Task: estimate the ML-DFT (r2SCAN) result for V6InGaPd9 [R3].
Answer: characteristic Debye temperature Θ 335 K

Task: estimate the ML-DFT (r2SCAN) result for Ti6AlSb [Pm-3].
Answer: characteristic Debye temperature Θ 425 K

Q: What does ML-r2SCAN+U give for TlCoAsO4 [P21]?
A: The characteristic Debye temperature Θ is 214 K.

Task: estimate the ML-r2SCAN+U result for Cs3Fe3CuP3O15 [I4/mcm].
Answer: characteristic Debye temperature Θ 415 K